Machine-learning estimates, not calculations

estimated r²SCAN+rVV10 gives Cmcm Nb2B3(010) on Pm-3m YbHg(100) a separation work of 2.64 J/m^2. estimated r²SCAN+rVV10 gives NiB(111) on Pd2Si(0001) a separation work of 2.79 J/m^2. estimated r²SCAN+rVV10 predicts that Pm-3m MgPd(111) on R-3c Ga2O3(0001) (remark: this method failed a lab check: work of separation) has a separation work of 2.56 J/m^2. estimated r²SCAN+rVV10 gives Ti(0001) on LiTa3O8(110) (remark: this method failed a lab check: work of separation) a separation work of 2.8 J/m^2. estimated r²SCAN+rVV10 gives Pd(110) on Sr2B2O5(100) (remark: this method failed a lab check: work of separation) a separation work of 0.93 J/m^2. estimated r²SCAN+rVV10 predicts that P63/mmc TiSe(10-10) on Pbcn V2C(111) has a separation work of 3.18 J/m^2. estimated r²SCAN+rVV10 gives hexagonal Co(10-10) on Ta2N(10-10) a separation work of 4.01 J/m^2. estimated r²SCAN+rVV10 gives Pm-3m TiIr3(100) on P63/mmc Zn(0001) a separation work of 3.9 J/m^2. estimated r²SCAN+rVV10 gives PtSe2(0001) on Nb5Te4(110) a separation work of 0.43 J/m^2. estimated r²SCAN+rVV10 gives Cu2CdGeTe4(110) on MnO(100) a separation work of 0.66 J/m^2. estimated r²SCAN+rVV10 gives ScRh3(100) on Si(110) (remark: this method failed a lab check: work of separation) a separation work of 5.55 J/m^2. estimated r²SCAN+rVV10 predicts that Im-3m Mo(100) on R-3m Bi(0001) has a separation work of 2.57 J/m^2. estimated r²SCAN+rVV10 gives WTe2(001) on CoGe(110) a separation work of 1.12 J/m^2. estimated r²SCAN+rVV10 gives VNi3(001) on V2B3(010) a separation work of 5.12 J/m^2. estimated r²SCAN+rVV10 predicts that TiIr3(110) on BaMoO3(100) has a separation work of 3.11 J/m^2. estimated r²SCAN+rVV10 gives Bi3Se4(0001) on Ti5Te4(110) a separation work of 0.67 J/m^2. estimated r²SCAN+rVV10 gives CaZn2P2(0001) on ScAl3C3(0001) a separation work of 1.99 J/m^2. estimated r²SCAN+rVV10 predicts that BaSe(100) on RbSmO2(10-14) has a separation work of 0.42 J/m^2. estimated r²SCAN+rVV10 gives NbC(100) on CaO2(001) (remark: this method failed a lab check: work of separation) a separation work of 1.55 J/m^2. estimated r²SCAN+rVV10 gives the rock salt-type VN(110)/Ce(001) interface (remark: this method has passed no lab check, and failed one on pairs that react) an ideal work of separation (W_sep) of 3.68 J/m^2. estimated r²SCAN+rVV10 predicts that the B-terminated aluminium diboride-type ScB2(0001)/Ru(0001) interface (remark: this method has passed no lab check, and failed one on pairs that react) has an ideal work of separation (W_sep) of 5.86 J/m^2. estimated r²SCAN+rVV10 predicts that the TiAl-terminated antiperovskite-type Ti3AlC(111)/Ag(111) interface (remark: this method has passed no lab check, and failed one on pairs that react) has an ideal work of separation (W_sep) of 2.82 J/m^2. estimated r²SCAN+rVV10 gives Ni3S2(10-11) on InGaN2(100) [wurtzite (11-20)] (remark: this method failed a lab check: work of separation) a separation work of 1.84 J/m^2. estimated r²SCAN+rVV10 predicts that TmAu(100) on Ti4O5(100) has a separation work of 2.73 J/m^2.